These calculated values have been blurred a little, so none is exact

With approximate HSE06, we obtain for C at a site normally held by O paired with C on the O sublattice at nearest-neighbour distance in polar orthorhombic HfO2 (Pca21) (remark: a level of C_O–C_O may be missing) a transition level above valence band (0/-1) of 3.75 eV. With approximate r2SCAN, we obtain for diffusing Mo interstitials, q = +6 in In2O3 (bixbyite) (remark: r2SCAN's barrier changed by -0.56 eV from the smaller supercell to the larger, so it may not be converged in the cell's size; In r2SCAN another form that isn't compact lies up to 0.7 eV below the one that the barrier counts from; The lowest form's or the saddle's largest moves, in the smaller cell and then in HSE06, add up to over 0.8 Å, so HSE06's value is less sure) an activation energy for migration (in all three dimensions) of 2.03 eV. Calculations on a complex of Al on the Ge site and P replacing a Ge atom in quartz-type GeO2 with approximate HSE06 (remark: the host may rearrange around Al_Ge–P_Ge(-2); Al_Ge–P_Ge(-2) may not be converged; at or just beyond a band edge in HSE06) yield a ε(0/-2) above the valence band maximum of 5.59 eV. With approximate HSE06, we obtain for migration of interstitial As in LaAlO3 (R-3c) (rhombohedral, charge -1) (remark: r2SCAN's barrier changed by -0.35 eV from the smaller supercell to the larger, so it may not be converged in the cell's size) a migration barrier (in all three dimensions) of 0.44 eV.